ML-r2SCAN+rVV10 predicts that GaBi5Se4 [Cmcm] has a Young's modulus of 38.8 GPa.